Estimates from a network trained on simulations.

crystal  space group  functional  cohesive energy [eV/atom]
Zn5InCa4  P-3m1, #164  ML-r²SCAN+rVV10  2.24
RbGeIN2  P4/mmm, #123  ML-r²SCAN+rVV10  3.46
Li10Ca3Zn7N10  Ccce, #68  ML-r2SCAN meta-GGA  3.24
MgAlCoNi2O  R3m  ML-r2SCAN meta-GGA  4.58
TaFeRuAl  F-43m, #216  ML-r2SCAN meta-GGA  6.17
Sc8Ge3PTe4  R-3m, #166  ML-r²SCAN+rVV10  5.03
Zr2MnN5  P31m, #157  ML-r2SCAN meta-GGA  5.84
Sc6Cr3Br2NO6  Fddd, #70  ML-r2SCAN meta-GGA  5.68
HgMgTh  P4/nmm  ML-r2SCAN meta-GGA  2.95
Nb3O4  Pbca, #61  ML-r²SCAN+rVV10  7.09
Ir3Mn  P4/nmm  ML-r2SCAN meta-GGA  6.32
La3Mg2Sc19InGa6  Cm  ML-r2SCAN meta-GGA  3.91
Nb2GeCF2  R-3m, #166  ML-r²SCAN+rVV10  6.12
GaTa5  Pmma, #51  ML-r²SCAN+rVV10  7.48
Ge2Bi5  C2/m, #12  ML-r2SCAN meta-GGA  2.62
BaLaMg2Si2Ge2  Pm, #6  ML-r2SCAN meta-GGA  3.82